Machine-learning estimates, not calculations

Ga (010) in contact with rock salt-structured LiCl (001) / ML-estimated r²SCAN+rVV10 (remark: this method failed a lab check: a work of adhesion's change between two substrates) / separation work: 0.26 J m⁻²
NdZn (100) (Pm-3m)/Si (100) (Fd-3m) / ML-estimated r²SCAN+rVV10 (remark: this method failed a lab check: work of separation) / ideal work of separation (W_sep): 2.59 J m⁻²
P21212 As2SO6(001) on P3121 BaZnO2(10-10) / ML-estimated r²SCAN+rVV10 / ideal work of separation (W_sep): 0.53 J m⁻²
Hf2S (0001) (P63/mmc)/Ba2CaWO6 (101) (I4/m) / ML-estimated r²SCAN+rVV10 (remark: this method failed a lab check: work of separation) / ideal work of separation (W_sep): 0.84 J m⁻²